Surrogate-model predictions

Crystal & Functional & Remark & Work of separation [J/m²] \\
\hline
monoclinic V$_{2}$O$_{5}$(001) covered by cubic MgPd(110) & ML-r2SCAN+rVV10 & this method failed a lab check: work of separation & 1.85 \\
rhombohedral CaSnF$_{6}$(11-20) covered by hexagonal Ti$_{3}$AlC$_{2}$(0001) & ML-r2SCAN+rVV10 & this method failed a lab check: work of separation & 3.5 \\
P-3m1 TiTe2(0001) on Cmcm KCuO2(010) & ML-r2SCAN+rVV10 & this method failed a lab check: work of separation & 0.22 \\
Fm-3m YH2(110) on P-31m SrSb2O6(11-20) & ML-r2SCAN+rVV10 & this method failed a lab check: work of separation & 3.03 \\
P6/mmm TaB2(10-11) on P-62m TaN(10-10) & ML-r2SCAN+rVV10 & - & 3.19 \\
cubic ThO$_{2}$(110) covered by cubic VRh$_{3}$(110) & ML-r2SCAN+rVV10 & this method failed a lab check: work of separation & 2.42 \\
SiO$_{2}$(101) [P4$_{1}$2$_{1}$2] covered by hexagonal NbGe$_{2}$(0001) & ML-r2SCAN+rVV10 & this method failed a lab check: work of separation & 2.39 \\
orthorhombic Na$_{3}$AgO$_{2}$(110) covered by cubic CsBr(110) & ML-r2SCAN+rVV10 & - & 0.58 \\
tetragonal La$_{2}$BiO$_{2}$(101) covered by tetragonal Ta$_{2}$B(101) & ML-r2SCAN+rVV10 & - & 2.64 \\
tetragonal AuI(001) covered by orthorhombic SiSe$_{2}$(010) & ML-r2SCAN+rVV10 & - & 0.21 \\
cubic VRh$_{3}$(100) covered by cubic ZrB$_{12}$(111) & ML-r2SCAN+rVV10 & - & 5.81 \\
hexagonal Na$_{3}$P(0001) covered by trigonal CaMg$_{2}$Bi$_{2}$(0001) & ML-r2SCAN+rVV10 & - & 1.21 \\
cubic TbZn(100) covered by cubic Cs(100) & ML-r2SCAN+rVV10 & - & 0.7 \\
tetragonal CuInS$_{2}$(110) covered by tetragonal Pd$_{4}$Se(110) & ML-r2SCAN+rVV10 & this method failed a lab check: work of separation & 1.86 \\
hexagonal LaZn$_{5}$(10-10) covered by cubic Ag(100) & ML-r2SCAN+rVV10 & - & 2.08 \\
cubic ScAl$_{3}$(110) covered by hexagonal Zr(0001) & ML-r2SCAN+rVV10 & - & 3.35 \\